Rough figures, taken from calculations and perturbed at random.

Using approximate HSE, we find that the pairing energy (neutral pair from neutral constituents, > 0 is attractive) for C on Si's site next to vanadium (V, which isn't a vacancy) on Si's site in 4H-SiC (P63mc) is 0.09 eV.
Approximate r2SCAN+rVV10 with HSE06 band edges predicts the barrier height for holes going from PbTiO₃ to Ba₂PbO₄ for P4mm PbTiO3(210) on I4/mmm Ba2PbO4(001) to be about 1.31 eV.
With approximate r2SCAN+rVV10 with HSE06 band edges, the barrier height for electrons going from BaS₃ to SnTe for BaS₃(001) (P4̄2₁m) with a SnTe(100) (Fm3̄m) overlayer is about -0.5 eV.
With exchange and correlation described by approximate r²SCAN, the solute–vacancy pair binding energy (negative = repulsive) for V_Ir-mediated Au_Ir diffusion in Ir (iridium) is about 0.29 eV.
Using approximate r²SCAN, we find that the migration energy (Em) for three-dimensional transport for V_Pt-mediated Cu_Pt diffusion in Pt (platinum) is about 1.5 eV.
The approximate dielectric-dependent hybrid+SOC number for the barrier height for holes going from PbHfO₃ to BaSnO₃ of the interface of PbHfO₃ with BaSnO₃ on a (001) SrHfO₃ substrate is about 1.3 eV.
Checked the approximate r²SCAN work of separation W_sep without relaxation for a-Al₂O₃ with a crystalline Ta₃Re overlayer (remark: a learned potential made the glass) and got 3.8 J/m2.
For the a-Sm₀.₉Sr₀.₁O₀.₈₈N₀.₃₈/GaN interface (remark: a learned potential made the glass; 4f levels left out), the barrier height for holes going from GaN to Sm₀.₉Sr₀.₁O₀.₈₈N₀.₃₈ at the approximate r2SCAN with hybrid band edges level of theory is about -0.8 eV.
Method: approximate r²SCAN; property: lowest site segregation energy ΔE_seg; structure: vanadium dissolved in Co (hcp) at 850 K; value: about -0.2 eV.
Approximate HSE06+SOC barrier height for electrons going from AlAs₀.₁₂₅P₀.₈₇₅ to Al₀.₂₅Ga₀.₇₅P for the interface of AlP₀.₈₇₅As₀.₁₂₅ with Ga₀.₇₅Al₀.₂₅P on a (001) Al₀.₂₅Ga₀.₇₅P substrate: 0.71 eV.
For the barrier height for holes going from Bi₂Te₂Se to PbFI for PbFI on Bi2Te2Se (remark: this method failed a lab check: barrier for holes), the approximate r2SCAN+rVV10 with HSE06 band edges value is about 1.4 eV.
